Estimates, from a fitted model

# ML-estimated volume per atom [Å³]; ML-estimated thermal conductivity [W/m·K]; ML-estimated temperature of fusion [kelvins]; ML-estimated formation enthalpy [eV/atom]
Lu$_2$Nb$_5$Zn (#140): 19.7, 13.6, 1636, -0.09
Ba2H8IrO8: 10.6, 1.31, 810, -1.5
Pt2FeCl4: 22, 1.88, 754, -0.70
Cu$_3$Y$_3$P$_4$: 17.4, 3.41, 1820, -1.1
SnH$_6$CI$_3$S$_3$: 22, 0.93, 479, -0.24
beryllium selenate (#82): 12.5, 11.3, 935, -1.5
C$_9$H$_3$Ni$_2$FO$_6$: 11.9, 3.00, 751, -0.60
ErCs$_2$O$_3$: 22, 1.31, 1469, -2.5